Predictions of a model fitted to DFT for materials that may not exist (not first-principles results)

compound & symmetry & method & electron effective mass m$_{e}$* along the c direction [m₀] \\
\hline
Mg$_{4}$RbP$_{3}$ & No. 123 & ML-r²SCAN & 0.57 \\